amorphous In39.4Si1.6O51.8N7.1 was studied in ML-r2SCAN meta-GGA (remark: a learned potential made the glass), where its ε_s equals 17.
Within ML-r2SCAN meta-GGA, amorphous Ba7As11Se82 (remark: a learned potential made the glass) is found to have an ε_s of 11.
Within ML-r2SCAN meta-GGA, amorphous GeN (atomic ratio Ge:N = 56:44, ρ = 2.270 g/cm³) (remark: a learned potential made the glass) is found to have an ε_s of 16.
amorphous SnGeSe (atomic ratio Sn:Ge:Se = 18:22:60) was studied in ML-r2SCAN meta-GGA (remark: a learned potential made the glass), where its ε_s equals 19.
amorphous Si19.5Ga16.6O63.9 was studied in ML-r2SCAN meta-GGA (remark: a learned potential made the glass), where its ε_s equals 6.2.
Within ML-r2SCAN meta-GGA, amorphous Si67Fe28N5 at 2.264 g/cm³ (remark: a learned potential made the glass) is found to have an ε_s of 18.
Within ML-r2SCAN meta-GGA, amorphous SiTeS (atomic ratio Si:Te:S = 19:69:12) (remark: a learned potential made the glass) is found to have an ε_s of 18.
a-ZrTiBaOx (Zr:Ti:Ba = 71:22:7) was studied in ML-r2SCAN meta-GGA (remark: a learned potential made the glass), where its ε_s equals 23.